# Values estimated by a neural network for real and hypothetical materials

Formula & Symmetry & Theory & Reflectance at the dip [%] \\
\hline
ZnPdYLa & #38 & ML-r²SCAN & 39.4 \\